ML-r²SCAN+rVV10 predicts that La8Tl3Ag3TePb2S15 (Pmmn, orthorhombic) has a bulk elastic modulus of 57 GPa.
ML-r²SCAN+rVV10 predicts that yttrium tin antimonide (Y2SnSb) (Cmcm, orthorhombic) has a bulk elastic modulus of 68 GPa.
ML-DFT-r2SCAN predicts that Ca4In2Ge3O13 (R3c, rhombohedral) has a bulk elastic modulus of 119 GPa.
ML-DFT-r2SCAN gives Ba2ZnSe2F2 (P-4m2) a bulk elastic modulus of 51.1 GPa.
ML-DFT-r2SCAN predicts that SrZn2Cu3Ag3Au (Cmmm) has a bulk elastic modulus of 91 GPa.
ML-r²SCAN+rVV10 gives intermetallic Y3Cu7Au2 (P4/mmm, tetragonal) a bulk elastic modulus of 110 GPa.
ML-DFT-r2SCAN predicts that Ba2NbNi2Ag5F18 (P21) has a bulk elastic modulus of 51.8 GPa.
ML-r²SCAN+U gives nickel zirconium oxide (NiZrO3) (R-3, rhombohedral) a bulk elastic modulus of 179 GPa.
ML-r²SCAN+rVV10 gives barium lanthanum copper selenide (BaLaCuSe3) (Pnma, orthorhombic) a bulk elastic modulus of 50.0 GPa.
ML-DFT-r2SCAN predicts that ZrFe5Ge (Pnma) has a bulk elastic modulus of 142 GPa.
ML-DFT-r2SCAN gives La4Ir3 (R-3m) a bulk elastic modulus of 70 GPa.
ML-DFT-r2SCAN gives intermetallic PtRu3 (I4_132, cubic) a bulk elastic modulus of 320 GPa.